Surrogate-model predictions

Formula; Method; Remark; Result
PrPt2(110) (Fd-3m) on a SrNbO3(010) (Pnma) substrate; surrogate r2SCAN+rVV10; -; work of separation per unit area 2.47 J/m²
V3Sn(110) (Pm-3n) on an iron rhodium (110) (Pm-3m) substrate; surrogate r2SCAN+rVV10; -; work of separation per unit area 4.73 J/m²
P-6m2 WC(10-11) on P63/mmc Hf(10-10); surrogate r2SCAN+rVV10; -; work of separation per unit area 4.75 J/m²
Sc3InN(110) (Pm-3m) on a ZrW2(110) (Fd-3m) substrate; surrogate r2SCAN+rVV10; -; work of separation per unit area 3.05 J/m²
Zr5Te4(110) (I4/m) on a Hf5Te4(110) (I4/m) substrate; surrogate r2SCAN+rVV10; -; work of separation per unit area 1.45 J/m²
P63/mmc Ti2InN(0001) on Pnma YScO3(110); surrogate r2SCAN+rVV10; this method failed a lab check: work of separation; work of separation per unit area 2.16 J/m²
cobalt(111) (Fm-3m) on a tantalum dioxide (101) (P4_2/mnm) substrate; surrogate r2SCAN+rVV10; -; work of separation per unit area 2.78 J/m²
Ti6O(0001) (P-31c) on a niobium diselenide (0001) (P6_3/mmc) substrate; surrogate r2SCAN+rVV10; -; work of separation per unit area 3.04 J/m²
yttrium phosphide (100) (Fm-3m) on a discandium carbide (0001) (P-3m1) substrate; surrogate r2SCAN+rVV10; -; work of separation per unit area 1.94 J/m²
nickel germanide (001) (Pnma) on a niobium arsenide (101) (I4_1md) substrate; surrogate r2SCAN+rVV10; -; work of separation per unit area 2.41 J/m²
P63/mmc Zr(0001) on I4/mmm NbPd3(112); surrogate r2SCAN+rVV10; -; work of separation per unit area 4.18 J/m²
calcium cyanamide (01-12) (R-3m) on a zinc aluminum selenide (100) (I-4) substrate; surrogate r2SCAN+rVV10; -; work of separation per unit area 0.22 J/m²
interface between gallium(010) and strontium hafnate (001) (orthorhombic perovskite type); surrogate r2SCAN+rVV10; this method failed a lab check: a work of adhesion's change between two substrates; interface separation energy 1.18 J/m²
rhenium(0001) (P6_3/mmc) on a SrSi6N8(010) (Imm2) substrate; surrogate r2SCAN+rVV10; this method failed a lab check: work of separation; work of separation per unit area 2.89 J/m²
Im-3m Li(110) on R-3m PtTe(0001); surrogate r2SCAN+rVV10; -; work of separation per unit area 1.54 J/m²
cobalt monoboride (210) (Pnma) on a nickel diantimonide (010) (Pnnm) substrate; surrogate r2SCAN+rVV10; -; work of separation per unit area 1.88 J/m²
I4/mmm In(110) on Cmcm NbB(111); surrogate r2SCAN+rVV10; -; work of separation per unit area 2.45 J/m²
AuSn(0001) (P6_3/mmc) on a lead sulfide (111) (Fm-3m) substrate; surrogate r2SCAN+rVV10; this method failed a lab check: work of separation; work of separation per unit area 1.01 J/m²
tungsten carbide (11-20) (P-6m2) on a lutetium(0001) (P6_3/mmc) substrate; surrogate r2SCAN+rVV10; -; work of separation per unit area 4.07 J/m²
interface between ruthenium(0001) and V-terminated trivanadium silicide (111) (A15 type); surrogate r2SCAN+rVV10; this method has passed no lab check, and failed one on pairs that react; interface separation energy 5.18 J/m²
terbium arsenide (100) (Fm-3m) on a sodium(110) (Im-3m) substrate; surrogate r2SCAN+rVV10; -; work of separation per unit area 0.83 J/m²
samarium(0001) (P6_3/mmc) on a CdZnTe2(112) (P-4m2) [zincblende (110)] substrate; surrogate r2SCAN+rVV10; this method failed a lab check: work of separation; work of separation per unit area 1.65 J/m²
lanthanum monotelluride (100) (Fm-3m) on a rubidium hexachloroplatinate (100) (Fm-3m) substrate; surrogate r2SCAN+rVV10; this method failed a lab check: work of separation; work of separation per unit area 0.31 J/m²
P-3m1 Ag2F(01-11) on Pm-3m YPt3(110); surrogate r2SCAN+rVV10; -; work of separation per unit area 2.18 J/m²